Task: estimate the ML-DFT-r2SCAN result for Ba$_{5}$TaGe$_{4}$ (space group Fdd2).
Answer: mean sound speed 1.88 km/s

Q: What does ML-DFT-r2SCAN give for Y$_{6}$Mg$_{2}$Cu$_{6}$Si$_{9}$Hg$_{6}$ (space group Cmcm)?
A: The imaginary part of the interband dielectric function at 5 eV is 7.70.

Task: estimate the ML-r2SCAN+rVV10 shifted to the HSE06 gap result for CaAg$_{2}$SnSe$_{4}$ (space group I222).
Answer: optical absorption coefficient for vertical transitions at a wavelength of 589 nm 2.0 per μm

Q: What does ML-r2SCAN+U give for AcMnF$_{7}$ (space group P2$_{1}$/c)?
A: The splitting between the top valence band and the next same-spin band is 0.000 eV.